Q: What does ML-r²SCAN+rVV10 give for Na3PaU2Te6 (space group C2/m, monoclinic)?
A: The predicted band gap is 0.0 eV.

Q: What does ML-HSE06 give for SmTiO3 (space group Pnma, orthorhombic)?
A: The high-frequency dielectric constant is 4.8.